Approximate values: calculated results with some random noise added.

[approximate HSE06 + SOC] The hole barrier from the first layer into the second for CdxMg1−xTe (x = 0.9375)/HgxMg1−xTe (x = 0.25), (001) orientation, at the in-plane lattice constant of MgTe is 0.41 eV.
Q: What is the approximate r2SCAN meta-GGA binding energy (positive if they attract) (C_P(-1) + Mg_In(-1) → C_P–Mg_In(-2)) for Mg_In-C_P in InP? A: -0.7 eV.
The approximate r2SCAN meta-GGA result for the migration barrier (in all three dimensions) of Zn_i diffusion in bixbyite Sc2O3 (q=0) is about 0.94 eV.
In approximate HSE06 hybrid DFT, the partition energy (inside AlN less inside GaN) associated with the hydrogen interstitial at the interface between AlN and the GaN(0001) substrate (2.85×10¹⁴ cm⁻²) is about -0.1 eV.
In this work, the upper bound on the migration barrier (in all three dimensions) for Zn_i diffusion in zircon-type ZrSiO4 (q=+2) at the approximate r2SCAN meta-GGA level is 1.63 eV.
Density functional theory with approximate r2SCAN meta-GGA puts the binding energy (positive if they attract) (F_O(+1) + Ge_Si(0) → F_O–Ge_Si(+1)) for F on O's site next to Ge on Si's site in alpha-quartz SiO2 (P3221) at 0.03 eV.
For the migration barrier (in all three dimensions) of diffusion of the As_N-Vac_N complex in zinc blende BN (q=+1), approximate HSE06 hybrid DFT yields about 7.37 eV.
Within the approximate r2SCAN+rVV10 with HSE06 band edges approximation, the valence offset (film less substrate) for orthorhombic PbZrO3(100) covered by tetragonal LaCuOS(102) takes the value about 1.03 eV.
With the approximate r2SCAN (VASP, unrelaxed) functional, the shift of the electron barrier for the arsenic impurity occupying germanium site 3 in plane 5, surrounded by 2 Ge and 2 Si, at an amorphous Ti0.50(Si,Ge)0.50 contact on Si0.5Ge0.5 (sample 22) works out to -0.91 eV.
If approximate PBE0 is used for Fe_Ga-Be_Ga in β-Ga2O3, the resulting transition level above valence band (0/-1) is about 1.7 eV.
Turning to Mn migration by the vacancy mechanism in W (Im-3m, bcc, on W's site, paired with a vacancy of W), the approximate r2SCAN meta-GGA solute-vacancy binding energy (positive if they attract) amounts to 0.14 eV.
